Surrogate-model predictions

## Pt3Sn(111)–zinc blende-structured BN(110) interface
ML-estimated r2SCAN+rVV10 results
remark: this method failed its lab check
ideal work of separation (W_sep): 1.04 J m-2

## cubic LaSb(100)/cubic SrO(100) junction
ML-estimated r2SCAN+rVV10 results
remark: this method failed a lab check: work of separation
separation work: 0.58 J m-2

## R-3m BaSiF6(11-20) on R-3c Ga2O3(10-11)
ML-estimated r2SCAN+rVV10 results
separation work: 0.48 J m-2

## hexagonal Zr(0001)/tetragonal Ir3Si(001) junction
ML-estimated r2SCAN+rVV10 results
separation work: 5.95 J m-2